Surrogate-model predictions

CuAu-I ordered InGaAs2 (P-4m2), Ba on In's site next to Mn on Ga's site, an ordered alloy by surrogate HSE => binding energy for ($\mathrm{Ba_{In}}$–$\mathrm{Mn_{Ga}}$)$^{+}$ from $\mathrm{Ba_{In}}^{+}$ + $\mathrm{Mn_{Ga}}^{0}$ (isolated defects minus complex) 0.25 eV
disilicon dinitride oxide (Si$_{2}$N$_{2}$O) (Cmc2$_{1}$), pair made of a substitutional Te impurity at the N site and an O vacancy by surrogate HSE => binding energy for ($\mathrm{Te_{N}}$–$\mathrm{V_{O}}$)$^{+}$ from $\mathrm{Te_{N}}^{+}$ + $\mathrm{V_{O}}^{0}$ (isolated defects minus complex) 0.97 eV
hafnia (HfO$_{2}$) (Pca2$_{1}$), pair made of a substitutional Cd impurity at the Hf site and Co at an interstitial site by ML-predicted HSE => binding energy for ($\mathrm{Cd_{Hf}}$–$\mathrm{Co_{i}}$)$^{+}$ from $\mathrm{Cd_{Hf}}^{2-}$ + $\mathrm{Co_{i}}^{3+}$ (isolated defects minus complex) 1.97 eV
bixbyite In2O3 (Ia-3), Br on O's site next to Lu on In's site by ML-HSE => binding energy for ($\mathrm{Br_{O}}$–$\mathrm{Lu_{In}}$)$^{3+}$ from $\mathrm{Br_{O}}^{3+}$ + $\mathrm{Lu_{In}}^{0}$ (isolated defects minus complex) 0.05 eV
β-Si3N4 (P63/m), Al on Si's site next to S on N's site by ML-HSE (remark: shallow levels aren't counted) => (0/2-) thermodynamic transition level above the valence band edge 5.14 eV
zinc-blende aluminum arsenide, migration of the vanadium interstitial, q=+2 by ML-predicted r²SCAN => migration barrier 1.68 eV
α-aluminum oxide, pair made of a substitutional In impurity at the Al site and a substitutional Ti impurity at the Al site by ML-HSE => binding energy for Fermi energy at mid-gap (isolated defects minus complex) 0.07 eV
wurtzite zinc oxide, pair made of a substitutional Ta impurity at the Zn site and interstitial Zn by estimated HSE => binding energy for neutral defects (isolated defects minus complex) 0.11 eV